Estimated by a model fitted to DFT

compound & system & functional & remark & result \\
\hline
diamond & first-neighbour pair formed by an extra Li atom between lattice sites and one As atom in place of a host C atom & ML-HSE06 & shallow levels aren't counted & distance of the +1/0 level below the conduction band 2.49 eV \\
anatase (TiO2) & Hf on Ti's site next to N on O's site & ML-HSE06 & shallow levels aren't counted & location of ε(+7/+5) above the valence band edge 1.4 eV \\